Learned estimates of DFT results for known or invented materials

At the ML-DFT (r2SCAN) level, Gd3OsC [Pm-3m] shows an imaginary part of the interband dielectric function at 1.25 eV of 22.0.
At the ML-r2SCAN+rVV10 level, trigonal SrZnCoF6 [P-31c] (at T = 300 K) shows a heat-capacity-weighted anharmonic phonon linewidth as a percentage of frequency of 3.50.
According to ML-DFT (r2SCAN), tetragonal Y2MgSi3Sc4 [P-4m2] has an imaginary part of the interband dielectric function at 5 eV of 8.40.
According to ML-r2SCAN+rVV10, orthorhombic Ti3S [Cmcm] has a Debye temperature (ΘD) of 546 K.
According to ML-DFT (r2SCAN), LaCr2Ca3 [Cmcm] has a real part of the relative permittivity at 633 nm of -4.4.
According to ML-DFT-LDA, monoclinic W3ZrC [Cm] has a density ρ of 14.9 g/cm³.
At the ML-DFT (r2SCAN) level, orthorhombic HfNi8SnAs [Cmcm] shows a spectral reflectance R(λ) at 550 nm of 57.4 %.
At the ML-DFT (r2SCAN) level, rhombohedral CaPr2Zn [R-3m] shows an imaginary part of the interband dielectric function at 1 eV of 35.2.